Approximate values: calculated results with some random noise added.

Checked the approximate HSE06 binding energy for neutral pair from neutral constituents (isolated defects minus complex) for Ti on Hf's site next to interstitial H in HfO2 (Pca21) and got 2.62 eV.
Question: For the orthorhombic K2SO4 (100)/cubic AlAs (110) heterojunction, what is the conduction-band offset (film minus the substrate) in approximate r2SCAN+rVV10 with HSE06 band edges? Answer: about 2.7 eV.
For Sn migration by the vacancy mechanism in Ru (P63/mmc, hcp, on Ru's site, paired with a vacancy of Ru), the single-vacancy formation energy expected from approximate r2SCAN is 2.9 eV.
The approximate r2SCAN E_mig for 3D diffusion for interstitial O diffusion in Nb is about 1.12 eV.
Approximate r2SCAN puts the metastable ε(2+/1+) − E_v for O vacancy in ZrSiO4 (I41/amd) at 2.6 eV.
Approximate HSE06 puts the migration energy for two-dimensional diffusion in the (0 0 1) plane for interstitial Co diffusion in corundum Al2O3 (singly positive, unpaired electrons: 2) at about 3.24 eV.
With the approximate HSE06 functional, the E_mig for 3D diffusion for Ta migration by the interstitial mechanism in Si (Fd-3m, diamond-cubic, charge 0, unpaired electrons: 1) (remark: If the spin changes on the way, to 3 unpaired electrons, the barrier in r2SCAN could be as low as 2.43 eV; If the spin changes on the way, to 3 unpaired electrons, the barrier in HSE06 could be as low as 2.36 eV) works out to 2.91 eV.
Our approximate HSE06 estimate of the E_mig for 3D diffusion for vacancy-mediated Sn diffusion on the In sublattice in InP (doubly negative) is 2.18 eV.
Estimated energy of segregation from the germanium interior to the interface for Be in place of Ge or Si at the interface of Si0.5Ge0.5 on Ge(001) (1.55×10¹⁴ per cm²) (remark: the alloy is an ordered stand-in) (approximate r2SCAN): about 0.06 eV.
Evaluating the E_mig along [0 1 0] for vacancy-mediated C diffusion on the O sublattice in zircon-type HfSiO4 (doubly negative) (remark: At the highest saddle the closed shell isn't the lowest electronic state) with approximate r2SCAN gives about 4.19 eV.
